YMo6Se8 has an ML-estimated formation energy that is -0.8 eV atom⁻¹.
K2RbCo6As17P3 has an ML-estimated atomic volume that is 19.20 Å³ per atom.
hexagonal Mo0.3W0.7S2 (P6_3/mmc) has an ML-estimated band gap that is 2.09 eV.
La0.8Bi1.2S3 has an ML-estimated band gap that is 0.91 eV.